(C$_{2}$H$_{10}$Sb$_{2}$)(C$_{4}$H$_{2}$O$_{4}$) (P-1) by ML-r²SCAN+rVV10 => elastic stiffness C11 30 GPa
TaTe3 (Cmcm) by ML-r²SCAN+rVV10 => elastic stiffness C11 91 GPa
Mg$_{4}$Co$_{7}$Sb$_{6}$ (magnesium cobalt antimonide) (Amm2) by ML-r2SCAN meta-GGA => elastic stiffness C11 169 GPa
Rb$_{3}$P$_{3}$Ir$_{2}$O$_{12}$ (P4$_{2}$/m) by ML-r2SCAN meta-GGA => elastic stiffness C11 105 GPa
CoNi$_{10}$As$_{2}$Rh (P4/mmm) by ML-r2SCAN meta-GGA => elastic stiffness C11 298 GPa
ordered Al$_{0.5}$In$_{1.5}$Te$_{3}$ (Cm) by ML-r²SCAN+rVV10 and r²SCAN => elastic stiffness C11 40 GPa
YRu7 (I4/mmm) by ML-r2SCAN meta-GGA => elastic stiffness C11 409 GPa
ordered Mg$_{0.5}$Zn$_{0.5}$Te (I-42d) by ML-r²SCAN+rVV10 and r²SCAN => elastic stiffness C11 60 GPa
Hf-Nb-Rh compound HfNbRh$_{2}$ (Amm2) by ML-r2SCAN meta-GGA => elastic stiffness C11 283 GPa
eta-carbide Mo$_{4}$Ni$_{2}$C by ML-r2SCAN meta-GGA => elastic stiffness C11 473 GPa
Rb$_{2}$GdScO$_{4}$ (rubidium gadolinium scandium oxide) (Pnnm) by ML-r2SCAN meta-GGA => elastic stiffness C11 187 GPa
Zr-Ti-Rh-Ni compound Zr$_{2}$TiRh$_{2}$Ni$_{3}$ (Amm2) by ML-r2SCAN meta-GGA => elastic stiffness C11 256 GPa